Estimates, from a fitted model

# ML-estimated band gap [eV]; ML-estimated dielectric constant; ML-estimated mean atomic volume [Å³]; ML-estimated Young's modulus [GPa]; ML-estimated total thermal conductivity [W/(m K)]
I-42m CrCd<sub>2</sub>Cl<sub>4</sub>: 2.35, 8.8, 26, 25, 0.86
CaH<sub>4</sub>NBr<sub>0.3</sub>Cl<sub>0.7</sub>O<sub>5</sub>: 4.40, 6.4, 11.4, 30, 1.14
Tl<sub>2</sub>Cu<sub>1.5</sub>Ag<sub>0.5</sub>SnS<sub>4</sub>: 1.39, 20.2, 23, 41, 0.463
R3c Ag<sub>3</sub>SbO<sub>3</sub>: 2.33, 14.2, 15.6, 31, 0.68
P-3c1 Ta<sub>0.12</sub>Nb<sub>1.88</sub>Co<sub>4</sub>O<sub>9</sub>: 2.37, 18.2, 10.9, 150, 2.49
Bi1.7Sb0.3Te2S: 0.26, 97, 31, 49, 0.76
Na<sub>2.9</sub>Rb<sub>0.1</sub>MoNO<sub>3</sub>: 3.68, 6.7, 16.1, 47, 2.02
AlPS<sub>3.8</sub>Se<sub>0.2</sub>: 3.21, 6.3, 24, 27, 2.57